# Estimates from a network trained on simulations for known or invented materials

[ML-BEEF-vdW, on RPBE's structures] NbCu3 (space group P6_3/mmc, No. 194), (0001)-oriented surface: O adsorption energy (BEEF-vdW) = -1.4 eV
[ML-RPBE] GdNiSn5Pd3 (space group P-1, No. 2), (001)-oriented surface: RPBE ΔE_ads(*C) = 3.6 eV
[an ML model of the study of adsorption in HSE06+D4 (starting from r2SCAN's structures)] TiMoCo2Ge2 (space group P-42c, No. 112), (101)-oriented surface: E_ads(Cl) from HSE06+D4 = -2.5 eV
[ML-DFT (r2SCAN)] Sm7Ti16Cu24 (space group Pmmm), (001) surface: OOH adsorption energy using the regularized-restored SCAN (r²SCAN) functional = 1.5 eV
[an ML model of the study of adsorption in HSE06 (starting from r2SCAN's structures)] WC (tungsten monocarbide) (space group P-6m2, No. 187), (10-10)-oriented surface: CH3 adsorption energy (HSE06) = -0.8 eV
[ML-BEEF-vdW, on RPBE's structures] LaNi2H6 (space group P6/mmm), (10-11) surface: H adsorption energy (BEEF-vdW) = 0.1 eV
[ML-RPBE] CaPd6Ag6 (space group Immm, No. 71), (103)-oriented surface: RPBE ΔE_ads(*H) = -0.3 eV
[ML-DFT (r2SCAN)] VWMo6 (space group Cmmm, No. 65), (110)-oriented surface: CH3 adsorption energy using the regularized-restored SCAN (r²SCAN) functional = -0.1 eV
[an ML model of the study of adsorption in HSE06 (starting from r2SCAN's structures)] SnWO4 (space group P2/c), (010) surface: H2O adsorption energy (HSE06) = -0.5 eV
[ML-RPBE] Sr2Tb2CdSiTe7 (space group P-1), (001) surface: RPBE ΔE_ads(*H) = 0.4 eV
[ML-DFT (r2SCAN)] Hf3Si2C (space group Cmmm), (151) surface: CO adsorption energy using the regularized-restored SCAN (r²SCAN) functional = -1.7 eV
[ML-RPBE] Y2MnZn3Au14 (space group Amm2, No. 38), (213)-oriented surface: RPBE ΔE_ads(*H) = 0.0 eV
[ML-DFT (r2SCAN)] WMn6Ge6 (space group P6/mmm), (0001) surface: r2SCAN-calculated chlorine adsorption energy ΔE_Cl = -1.4 eV
[ML-BEEF-vdW, on RPBE's structures] Co2UAl (space group Fm-3m), (110) surface: ΔE_CH3* (BEEF-vdW) = 0.4 eV
[an ML model of the study of adsorption in HSE06 (starting from r2SCAN's structures)] Ba6Sr5Al4Ag9 (space group P6_3/mmc, No. 194), (10-10)-oriented surface: HSE06 adsorption energy of H = -0.6 eV
[an ML model of the study of adsorption in HSE06+D4 (starting from r2SCAN's structures)] BaLaAl5W2O16 (space group P2_12_12_1, No. 19), (103)-oriented surface: E_ads(F) from HSE06+D4 = -0.3 eV
[an ML model of the study of adsorption in HSE06+D4 (starting from r2SCAN+rVV10's structures)] Ti4AlC3 (space group P63/mmc), (0001) surface: E_ads(H) from HSE06+D4 = -1.6 eV
[an ML model of the study of adsorption in HSE06+D4 (starting from r2SCAN's structures)] Sr2PtNi2 (space group Cmc2_1, No. 36), (130)-oriented surface: E_ads(S) from HSE06+D4 = -3.0 eV
[an ML model of the study of adsorption in HSE06 (starting from r2SCAN+rVV10's structures)] Cs4RuO4 (space group C2/m, No. 12), (20-1)-oriented surface: HSE06 adsorption energy of H = -0.4 eV
[an ML model of the study of adsorption in HSE06 (starting from r2SCAN's structures)] NiTiVS4 (space group Imma, No. 74), (001)-oriented surface: HSE06 adsorption energy of O = 1.0 eV
[an ML model of the study of adsorption in HSE06 (starting from r2SCAN's structures)] Fe3SbO7 (space group Cmcm, No. 63), (101)-oriented surface: OH adsorption energy (HSE06) = 1.1 eV
[ML-DFT (r2SCAN)] Ca2Au6Si (space group P-3m1, No. 164), (10-10)-oriented surface: COOH adsorption energy using the regularized-restored SCAN (r²SCAN) functional = -1.2 eV
[ML-RPBE] Mo2Pd (space group P-3m1, No. 164), (20-23)-oriented surface: RPBE ΔE_ads(*N) = -1.3 eV
[an ML model of the study of adsorption in HSE06+D4 (starting from r2SCAN's structures)] TaO (space group Pm-3m), (211) surface: E_ads(H) from HSE06+D4 = -1.1 eV
[an ML model of the study of adsorption in HSE06 (starting from r2SCAN's structures)] Rh4Zn3In (space group R-3m), (10-14) surface: CO adsorption energy (HSE06) = -2.3 eV
[an ML model of the study of adsorption in HSE06 (starting from r2SCAN's structures)] Ti3As (space group P4_2/n, No. 86), (110)-oriented surface: HSE06 adsorption energy of H = -1.1 eV
[an ML model of the study of adsorption in HSE06+D4 (starting from r2SCAN's structures)] Tm6Zn2Ag2SnOs2 (space group P4mm, No. 99), (001)-oriented surface: E_ads(H) from HSE06+D4 = -0.6 eV
[an ML model of the study of adsorption in HSE06 (starting from r2SCAN's structures)] Ti6SbPN (space group P4_2/mnm, No. 136), (100)-oriented surface: HSE06 adsorption energy of H = -1.3 eV
[ML-RPBE] Th2Mn2In (space group Immm), (001) surface: RPBE ΔE_ads(*N) = -2.1 eV
[an ML model of the study of adsorption in HSE06 (starting from r2SCAN+rVV10's structures)] MgHfWO6 (space group R3, No. 146), (11-20)-oriented surface: CO adsorption energy (HSE06) = -0.7 eV
[an ML model of the study of adsorption in HSE06 (starting from r2SCAN's structures)] Co8Rh (space group I4/mmm, No. 139), (301)-oriented surface: OH adsorption energy (HSE06) = -0.3 eV
[ML-DFT (r2SCAN)] MgSiAs2 (magnesium silicon arsenide) (space group I-42d, No. 122), (110)-oriented surface: r2SCAN-calculated fluorine adsorption energy ΔE_F = -1.2 eV